Learned estimates of DFT results for known or invented materials (not calculations).

With ML-DFT-r2SCAN, we obtain for Sc2S3-type lutetium sesquiselenide(001) a surface energy per unit area of 0.55 J/m². With ML-DFT-r2SCAN, we obtain for Sc₆Hf₂N₇(100) (Fm3̄m) a surface energy per unit area of 1.45 J/m². With ML-DFT-r2SCAN, we obtain for the (001) surface of Ga4Co9Cu4Au3 (Immm) a surface energy per unit area of 0.95 J/m². With ML-DFT-r2SCAN, we obtain for Ga₂Sb₂S(101̄1) (P6̄m2) a surface energy per unit area of 0.33 J/m². Calculations on the (001) surface of GaAu (Pnma) with ML-DFT-r2SCAN yield a surface energy per unit area of 0.80 J/m². With ML-DFT-PBEsol, we obtain for Pr₂Ni₂Au(151) (Cmmm) a surface energy per unit area of 1.13 J/m². Calculations on La₃Pt₄(011) (Immm) with ML-DFT-r2SCAN yield a surface energy per unit area of 1.00 J/m². Calculations on Cd₆Si₃Ge₃P₄N₈(101) (I4̄) with ML-r²SCAN+rVV10 yield a surface energy per unit area of 1.59 J/m². With ML-DFT-r2SCAN, we obtain for the (130) surface of ErIrGa (Pnma) a surface energy per unit area of 1.47 J/m². Calculations on the (010) surface of Cd3(BO3)2 (P1) with ML-DFT-r2SCAN yield a surface energy per unit area of 0.74 J/m². Calculations on double perovskite barium holmium niobate(100) with ML-DFT-r2SCAN yield a surface energy per unit area of 1.11 J/m². With ML-DFT-r2SCAN, we obtain for AgHfTi₂Se₆(101̄1) (P3̄1m) a surface energy per unit area of 0.32 J/m². With ML-DFT-r2SCAN, we obtain for BaNiUSe₃(011) (Cmcm) a surface energy per unit area of 0.53 J/m². With ML-RPBE, we obtain for Si₄Ge₂Pd₃₉(120) (Pnnm) a surface energy per unit area of 1.17 J/m². Calculations on the (100) surface of WNiSe2S2 (Pmma) with ML-r²SCAN+rVV10 yield a surface energy per unit area of 0.19 J/m². With ML-r²SCAN+rVV10, we obtain for NaAcSiSe₄(121̄) (P2₁/m) a surface energy per unit area of 0.38 J/m².